Machine-learning estimates, not calculations

Calculations on TlInS₂(101̄0) on a LiBr(100) substrate with ML-estimated r2SCAN+rVV10 yield a work of separation of 0.26 J/m².
With ML-estimated r2SCAN+rVV10, we obtain for Fm-3m Ir(111) on P6/mmm NdGa2(10-11) a work of separation of 3.93 J/m².
Calculations on the Cu₃Au(111)/corundum-structured In₂O₃(011̄2) interface with ML-estimated r2SCAN+rVV10 (remark: this method failed a lab check: a work of adhesion's change between two substrates) yield a work of separation of 1.58 J/m².
With ML-estimated r2SCAN+rVV10, we obtain for YPt₃(111) on a CaSnF₆(112̄0) substrate (remark: this method failed a lab check: work of separation) a work of separation of 1.32 J/m².
With ML-estimated r2SCAN+rVV10, we obtain for YCu₅(101̄0) on a NdOBr(001) substrate (remark: this method failed a lab check: work of separation) a work of separation of 0.57 J/m².
Calculations on PdCoO₂(011̄2) on a SiO₂(100) [P4₁2₁2] substrate with ML-estimated r2SCAN+rVV10 (remark: this method failed a lab check: work of separation) yield a work of separation of 1.89 J/m².
Calculations on Mg(0001) on a Sb₂Te₂Se(0001) substrate with ML-estimated r2SCAN+rVV10 (remark: this method failed a lab check: work of separation) yield a work of separation of 0.46 J/m².
Calculations on WC(101̄0) on an AgAlS₂(101) substrate with ML-estimated r2SCAN+rVV10 (remark: this method failed a lab check: work of separation) yield a work of separation of 1.52 J/m².